Estimates, from a fitted model

# ML-estimated lattice constant a [ångströms]; ML-estimated highest zone-center phonon frequency [cm⁻¹]; ML-estimated enthalpy of formation [eV per atom]; ML-estimated Debye temperature [kelvin]; ML-estimated thermal conductivity λ [W/(m K)]
cubic K2CdIn4N4 [Fd-3m], 7.11, 523, -0.13, 313, 5.2
trigonal Ge0.18Ga2.82Ir2 [P-3m1], 6.232, 272, -0.47, 288, 9
trigonal LiTaHgF6 [P-31c], 5.338, 652, -2.94, 183, 1.0
rhombohedral BaK2O8S2 [R-3m], 5.565, 1137, -2.32, 337, 1.6
cubic Gd3Ga5Se12 [Ia-3d], 10.08, 278, -1.26, 232, 1.2
tetragonal NdAl3Pt [I4mm], 4.310, 344, -0.90, 340, 24
hexagonal Ru0.9Au0.1 [P63/mmc], 4.761, 264, 0.07, 466, 61
hexagonal EuIr2 [P63/mmc], 7.03, 184, -0.57, 216, 11
Al1.8In0.2Se3 [I41/amd], 8.84, 433, -1.07, 249, 1.4
hexagonal MoPdCd2 [P63/mmc], 4.371, 228, -0.05, 273, 27
tetragonal Zn0.91Mn0.09Ga2Se4 [I-42m], 5.608, 266, -0.78, 254, 3.5
tetragonal Li0.96Na0.04NiFeF6 [P42/mnm], 5.078, 624, -2.59, 453, 3.6
tetragonal Zr0.09Nb0.91As [I41md], 3.898, 291, -0.77, 442, 6.0
rhombohedral La0.5Sr0.475Ca0.0225Ba0.0025FeO3 [R-3c], 4.470, 632, -2.57, 473, 6.2
tetragonal Tl(SSe)2 [I4/mmm], 8.48, 384, -0.13, 143, 0.60
tetragonal LaAl8Cu4 [I4/mmm], 9.09, 370, -0.31, 459, 35